Neural-network predictions for real and hypothetical materials (not calculations):

[ML-r2SCAN+rVV10 with HSE06 band edges] Cr2AlC (10-10) [P6_3/mmc] on BeSe (110) [F-43m] (remark: this method failed a lab check): n-type barrier height = 1.29 eV
[an ML model of a learned potential] a-Sb0.35S0.65: mass per unit volume = 3.90 g/cm³
[ML-r2SCAN+U and HSE06] Ba(VO)2(HSeO3)2(SeO3)2 (P2_1/c, no. 14): static εr = 9.0
[ML-r2SCAN+rVV10] monolayer GaTe on RuAl(110): unrelaxed work of separation W_sep = 1.36 J/m²
[ML-DFT-r2SCAN] PrCoGe3 (I4mm, no. 107): room-temperature resistivity = 25.3 μΩ·cm
[ML-r2SCAN+rVV10] amorphous Zr51Hf23Y17Ti9 oxide (remark: a learned potential made the glass): density (d) = 6.28 g/cm³
[ML-r2SCAN+rVV10] C6H15N3O7 (C2/c, no. 15): bulk modulus = 21.1 GPa
[ML-r2SCAN+U+rVV10 and PBEsol+U] Co(SO4)2 (C2/m, no. 12): ion-clamped dielectric constant = 5.57
[ML-DFT-r2SCAN] Pt2Zn17 (R-3m, no. 166): room-temperature resistivity = 14.8 μΩ·cm
[ML-DFT-r2SCAN] CaZr2O5(110) slab (Ima2, no. 46): surface energy σ = 1.06 J/m²
[ML-r2SCAN+rVV10] Sr3GeS4(010) slab (Pmn2_1, no. 31): ionization potential = 4.45 eV
[ML-DFT-r2SCAN] La4LiSi3 (Pmm2, no. 25): formation energy from the elements = -0.62 eV/atom
[ML-r2SCAN+U] potassium nickel phosphate (R-3, no. 148): formation energy from the elements = -2.23 eV/atom
[ML-DFT-r2SCAN] Hf10TiAg2N7 (Cmcm, no. 63): bulk modulus = 206 GPa
[ML-r2SCAN+U and HSE06] orthorhombic thulium orthochromite: static εr = 15.5
[ML-r2SCAN with HSE06 band edges] V2B3 deposited on ZnTe (110) (remark: this method failed a lab check): n-type barrier height = 0.99 eV
[ML-HSE06 + SOC] In0.75Ga0.25As0.75Sb0.25/Al0.1875Ga0.8125As0.875P0.125 heterojunction on a (001) GaAs0.5Sb0.5 substrate (remark: this method failed a lab check): CBO (Al0.1875Ga0.8125As0.875P0.125 relative to In0.75Ga0.25As0.75Sb0.25) = 0.46 eV
[ML-DFT-r2SCAN] ZrNi14Ga (P4/mmm, no. 123): plasma frequency ωp = 3.15 eV
[an ML model of a dielectric-dependent hybrid + SOC] β-Al1.25Ga0.75O3/β-Al1.5In0.25Ga0.25O3 on β-Ga2O3(−201) (remark: this method failed a lab check): CBO (β-Al1.5In0.25Ga0.25O3 relative to β-Al1.25Ga0.75O3) = 0.00 eV
[ML-r2SCAN on a learned potential's paths] Y8NTe4Se3 (R-3m, no. 166), N vacancy migration, path: the easiest: activation energy for migration = 2.51 eV
[ML-DFT-r2SCAN] V2P24O41 (P222) (remark: without LO-TO splitting): top zone-centre optical mode = 1221 cm⁻¹
[ML-r2SCAN+rVV10] ZrV2Te2S4 (Pc, no. 7): elastic shear modulus = 19.7 GPa
[ML-r2SCAN+rVV10] Sn(100) on LaPO4(001) (monazite structure) (remark: this method failed a lab check): work of interfacial separation per unit area = 0.46 J/m²
[ML-r2SCAN+rVV10] Y6GeAs2Se3 (C2/m, no. 12): plasma frequency ωp = 4.15 eV
[ML-r2SCAN with HSE06 band edges] Y3Al5O12 (Ia-3d), Mg on Y's site (remark: further charges may be stable): (0/-1) charge transition level above the VBM = 1.58 eV
[ML-DFT-r2SCAN] Li3O4 (P2_1/c, no. 14): predicted E_gap = 0.38 eV
[ML-DFT-r2SCAN] SrZr2SeCl2 (R-3m): predicted E_gap = 0.00 eV
[ML-DFT-r2SCAN] Y4BiSe2 (Cmcm, no. 63): plasma frequency ωp = 2.08 eV
[ML-r2SCAN+rVV10] PtS2 monolayer contacted by CoSi2 (110): unrelaxed work of separation W_sep = 1.09 J/m²
[ML-HSE06 + SOC] In0.5Al0.5As0.875P0.125/Al0.0625Ga0.9375As0.4375Sb0.5625 heterojunction on a (001) GaSb substrate (remark: this method failed a lab check): VBO (In0.5Al0.5As0.875P0.125 relative to Al0.0625Ga0.9375As0.4375Sb0.5625) = -0.59 eV
[ML-r2SCAN+rVV10] MoSSe monolayer (S side down) contacted by Ti (0001): unrelaxed work of separation W_sep = 3.07 J/m²
[ML-r2SCAN+rVV10] SmSbSe3 (Pnma, no. 62): static εr = 36.7